As for Rb<sub>14</sub>Mo<sub>2</sub>W<sub>2</sub>O<sub>19</sub>, its ML-estimated energy of formation is -2.07 eV atom⁻¹.

Pb<sub>7</sub>Co<sub>3</sub> has a room-temperature ML-estimated energy of formation of 0.13 eV/atom.

As a reference point, Te<sub>3</sub>AlGe has an ML-estimated thermal conductivity of 0.65 W/(m K).

ML-estimated enthalpy of formation of Fe<sub>3</sub>Pd<sub>2</sub>Pb<sub>4</sub>Cl<sub>18</sub> at 300 K: -1.02 eV/atom

The ML-estimated static dielectric constant of NdFeS3 equals 23.1.

The ML-estimated Debye temperature θ_D of triclinic CeP<sub>3</sub>N<sub>8</sub>O<sub>7</sub> (#2) is of order 275 K.

SiNCl (RT): ML-estimated Young's modulus = 69 GPa

The ML-estimated elastic constant C12 of Cr<sub>0.97</sub>Mn<sub>0.03</sub>C<sub>0.91</sub> (room temperature) is 130 GPa.

At room temperature, AlSe has an ML-estimated compression modulus of 36 gigapascals.

Furthermore, TbO<sub>6</sub> exhibits an ML-estimated work function φ of 3.9 eV.

- NaTe: ML-estimated formation enthalpy ~ -0.79 eV/at.

Tl<sub>2</sub>W<sub>0.96</sub>Mo<sub>0.04</sub>O<sub>4</sub> has an ML-estimated band gap of approximately 3.5 eV.